SrCa₂Si₃O₉ (P-1, #2) by ML-r²SCAN → electron DOS effective mass 0.48 mₑ
Y₂Mn₃Fe (R-3m, #166) by ML-r²SCAN → product of resistivity and electron mean free path along the most favourable axis 19.3 ×10⁻¹⁶ Ω m²
Cr(110) on Mo-ended MoB2(0001) (rhombohedral MoB2 structure) by ML-r2SCAN+rVV10 (remark: this method failed a lab check) → contact angle θ 57 °
NbMnRuRh (F-43m, #216) by ML-r²SCAN → root mean square (RMS) electron velocity on the Fermi surface 4.89 ×10⁵ m/s